Estimates from a network trained on simulations for real and hypothetical materials (not calculations):

We ran an ML model of a dielectric-dependent hybrid + SOC on BaZr0.75Ti0.25O3/SrZr0.5Hf0.5O3, strained to SrTiO3 (001) (remark: this method failed a lab check) and found that its conduction band offset (SrZr0.5Hf0.5O3 relative to BaZr0.75Ti0.25O3) is 1.5 eV.
When a Ru(10-10) [P63/mmc]/Na2Te(110) [Fm-3m] stack is calculated with ML-r2SCAN+rVV10 with HSE06 band edges (remark: this method failed a lab check), the Schottky barrier Φ_n is 0.4 eV.